Surrogate-model predictions

{"formula": "α-Al2O3", "case": "nearest-neighbor pair of a Co_i interstitial and titanium at an aluminum site", "xc": "ML-predicted HSE06", "pair binding energy for a Fermi level at mid-gap [eV]": 0.4}
{"formula": "CuAu-I ordered InGaAs2", "case": "one Mo atom in place of a host Ga atom and one F atom in an interstitial position on neighbouring sites, an ordered alloy", "xc": "ML-estimated HSE06", "binding energy when E_F lies at mid-gap [eV]": 0.48}
{"formula": "ZB InP", "case": "complex of the Zn-on-In substitution and a single P interstitial at nearest-neighbour separation", "xc": "estimated HSE06", "energy released by the reaction Zn_In(-1) + P_i(+3) → Zn_In–P_i(+2) [eV]": 1.7}
{"formula": "wurtzite GaN", "case": "C substituting for Ga with one W atom in place of a host Ga atom as its nearest neighbour", "xc": "ML-HSE06", "pair binding energy at total charge +2 [eV]": 0.47}
{"formula": "zircon, ZrSiO4", "case": "Ta_Si substitutional defect and substitutional Sb on the Zr site side by side", "xc": "estimated HSE06", "fixed-charge binding energy for Sb_Zr(-1) + Ta_Si(0) → Sb_Zr–Ta_Si(-1) [eV]": 0.74}
{"formula": "monoclinic HfO2", "sg": "P21/c", "case": "complex of a single C atom replacing O and I at a site normally held by O at nearest-neighbour separation", "xc": "surrogate HSE06", "pair binding energy at total charge +2 [eV]": 1.32}
{"formula": "β-Ga2O3", "case": "S on O's site next to interstitial Cu", "xc": "ML-HSE06", "complex binding energy, S_O(0) + Cu_i(+1) → S_O–Cu_i(+1) [eV]": 0.34}
{"formula": "wurtzite ZnO", "case": "nearest-neighbor pair of Mg at a Zn site and substitutional As on the O sublattice", "xc": "ML-HSE06", "binding energy of the complex formed via As_O(+2) + Mg_Zn(0) → As_O–Mg_Zn(+2) [eV]": 0.14}
{"formula": "diamond cubic Si", "case": "first-neighbour pair formed by a single Cr interstitial and the S-on-Si substitution", "xc": "ML-predicted HSE06", "fixed-charge binding energy (q = +2) [eV]": 0.43}
{"formula": "monoclinic ZrO2", "sg": "P21/c", "case": "tantalum at a zirconium site beside substitutional arsenic on the zirconium sublattice", "xc": "estimated HSE06", "energy gain upon As_Zr(+1) + Ta_Zr(+1) → As_Zr–Ta_Zr(+2) [eV]": 0.06}
{"formula": "Cu2O", "sg": "Pn-3m", "case": "Cl_O-La_Cu pair", "xc": "ML-HSE06", "binding energy for E_F pinned at mid-gap [eV]": 0.86}
{"formula": "HfZrO4", "sg": "Pc", "case": "P_Zr-C_i complex, an ordered alloy", "xc": "estimated HSE06", "pair binding energy at total charge +5 [eV]": 1.19}